These calculated values have been blurred a little, so none is exact.

For PtTe2 on HfSeS (remark: unreliable, as it has next to no gap; this method failed a lab check: barrier for holes), the hole barrier from the lower sheet into the upper at the approximate r²SCAN+rVV10 with HSE06 band edges level of theory is about -1.7 eV.
[approximate r²SCAN+rVV10 with HSE06 band edges] The hole barrier from the lower sheet into the upper for SnS2 on BiTeI (remark: this method failed a lab check: barrier for holes) is 1.3 eV.
Next is a vertical SnS₂/GeH heterostructure of monolayers (remark: unreliable, as it has next to no gap; this method failed a lab check: barrier for holes), where approximate r²SCAN+rVV10 with HSE06 band edges puts the hole barrier from the lower sheet into the upper at about 1.68 eV.
We report the approximate r²SCAN+rVV10 with HSE06 band edges hole barrier from the lower sheet into the upper for MgBr2 on MoSi2N4 (remark: this method failed a lab check: barrier for holes) as 2.6 eV.
The approximate r²SCAN+rVV10 with HSE06 band edges hole barrier from the lower sheet into the upper for PtS2 on MoSeTe (remark: this method failed a lab check: barrier for holes) is 1.87 eV.
The short answer is that the approximate r²SCAN+rVV10 with HSE06 band edges hole barrier from the lower sheet into the upper for a vertical MoSeS/ZrSeS heterostructure of monolayers (remark: this method failed a lab check: barrier for holes) is about 0.1 eV.
Q: What is the approximate r²SCAN+rVV10 with HSE06 band edges hole barrier from the lower sheet into the upper for arsenene on In2Se3-oct (remark: this method failed a lab check: barrier for holes)? A: about -0.66 eV.
Entry for a vertical LaOBr/CdI₂ heterostructure of monolayers (remark: this method failed a lab check: barrier for holes): approximate r²SCAN+rVV10 with HSE06 band edges hole barrier from the lower sheet into the upper = about 1.5 eV.
In the case of a vertical CH/In2Se3-tet heterostructure of monolayers (remark: this method failed a lab check: barrier for holes), the hole barrier from the lower sheet into the upper from approximate r²SCAN+rVV10 with HSE06 band edges is about -0.48 eV.
Here the hole barrier from the lower sheet into the upper for MoS2 on PdSe2 (remark: this method failed a lab check: barrier for holes) is given by approximate r²SCAN+rVV10 with HSE06 band edges as 0.08 eV.
Note on a vertical MoSe₂/ZrS₂ heterostructure of monolayers (remark: this method failed a lab check: barrier for holes): hole barrier from the lower sheet into the upper with approximate r²SCAN+rVV10 with HSE06 band edges is -0.73 eV.
